| Compound | Symmetry | Theory | Predicted band gap [eV] |
|---|---|---|---|
| BiEu$_{3}$O$_{7}$ | Pnma, no. 62 | ML-HSE06 | 2.40 |
| AcLi$_{2}$CsSb$_{2}$ | P$\bar{3}$m1, no. 164 | ML-HSE06 | 1.19 |
| CuTiSn2S5 | Cmc21 | ML-HSEsol | 0.00 |
| Ga$_{3}$LuLi$_{6}$N$_{2}$O$_{12}$ | P$\bar{3}$, no. 147 | ML-HSE06 | 4.05 |
| TiGeTe$_{3}$ | Pnma, no. 62 | ML-HSE06 | 0.18 |
| Y$_{6}$As$_{2}$TeSe$_{3}$ | C2/m, no. 12 | ML-HSE06 | 0.00 |
| CuLaBaTe$_{3}$ | Cmcm, no. 63 | ML-HSE06 | 1.37 |
| PbRb$_{4}$O$_{4}$ | P$\bar{1}$, no. 2 | ML-DD-RSH-CAM with spin-orbit coupling | 5.16 |
| Cd$_{8}$SO$_{7}$ | F$\bar{4}$3m, no. 216 | ML-GW (G0W0@r2SCAN) | 0.88 |
| Sc$_{6}$TeO$_{12}$ | R$\bar{3}$, no. 148 | ML-G0W0 with spin-orbit coupling | 5.95 |
| BeZn$_{3}$O$_{4}$ | I$\bar{4}$2m, no. 121 | ML-G0W0@HSE06 with spin-orbit coupling | 4.48 |
| Al$_{3}$Na$_{3}$Sb$_{4}$ | I$\bar{4}$3d, no. 220 | ML-HSE06 | 1.11 |
| MnHg$_{3}$O$_{2}$F$_{6}$ | P$\bar{3}$m1, no. 164 | ML-HSE06 | 3.72 |
| PaTl$_{5}$S$_{5}$ | C2/m, no. 12 | ML-HSE06 | 1.88 |
| SnCd$_{8}$Al$_{2}$Sb$_{4}$P$_{10}$ | I$\bar{4}$, no. 82 | ML-G0W0 with spin-orbit coupling | 0.93 |
| Zn$_{11}$As$_{3}$CN$_{3}$ | C2, no. 5 | ML-HSE06 | 0.39 |